Learned estimates of DFT results for possibly hypothetical materials:

Crystal & Space group & Method & Heat of formation [eV atom⁻¹] \\
\hline
Mn8CoNiPt6 & Cmmm & ML-DFT-r2SCAN & -0.6 \\